Properties predicted by machine learning for real and hypothetical materials (not simulated directly).

When ordered SrSe₀.₂₅S₀.₇₅ [C2/m, no. 12] is calculated with ML-r²SCAN+rVV10 (remark: without LO-TO splitting), the maximum zone-center phonon frequency (no LO-TO splitting) is 238 cm^-1.
We ran ML-r2SCAN on Lu2SnO5 [Pnma] (remark: without LO-TO splitting) and found that its maximum zone-center phonon frequency (no LO-TO splitting) is 741 cm^-1.
When Ag(AsF₆)F [Imma, no. 74] is calculated with ML-r2SCAN (remark: without LO-TO splitting), the maximum zone-center phonon frequency (no LO-TO splitting) is 751 cm^-1.
When Sr₈Sc₃AsPt₂O₁₈ [R3̄c, no. 167] is calculated with ML-r2SCAN (remark: without LO-TO splitting), the maximum zone-center phonon frequency (no LO-TO splitting) is 725 cm^-1.